Neural-network predictions for known or invented materials (not calculations):

formula	symmetry	method	remark	predicted band gap [eV]
potassium aluminum oxide KAlO2	P2/c	ML-DD-RSH-CAM with spin-orbit coupling	-	8.11
calcium aluminum gallium telluride Ca3Al4Ga2Te12	Cccm	ML-DD-RSH-CAM with spin-orbit coupling	-	1.78
Ba6Pd2Cu	C2/m	ML-hybrid DFT (HSE06)	-	0.00
hafnium niobium nitride Hf3Nb3N	Fd-3m	ML-hybrid DFT (HSE06)	-	0.00
praseodymium tin sulfide Pr2Sn2S7	Fd-3m	ML-hybrid DFT (HSE06)	4f levels left out	1.05
C3H4CuN3Se	P21/c	ML-hybrid DFT (HSE06)	-	3.74
strontium cadmium bismuth oxide Sr4CdBi3O12	Im-3m	ML-hybrid DFT (HSE06)	-	0.00
Lu16Bi15NbO48	P1	ML-hybrid DFT (HSE06)	-	1.43
sodium lithium titanium oxide Na2Li2TiO4	C2/m	ML-hybrid DFT (HSE06)	-	4.53
barium zirconium molybdenum oxide Ba2ZrMoO6	Cm	ML-hybrid DFT (HSE06)	-	1.22
Gd2GeAs2P10	P21/m	ML-G0W0 with spin-orbit coupling	-	1.00
lanthanum dysprosium selenide LaDySe3	R-3	ML-hybrid DFT (HSE06)	4f levels left out	3.02
Y2Li4SrGe2Te8	P21/m	ML-hybrid DFT (HSE06)	-	1.68
sodium silver iridium oxide NaAg3Ir2O6	C2/m	ML-hybrid DFT (HSE06)	-	0.58
(C4H6S4)(CH4SN2)	C2/c	ML-hybrid DFT (HSE06)	-	3.53
SbN	R3m	ML-hybrid DFT (HSE06)	-	0.74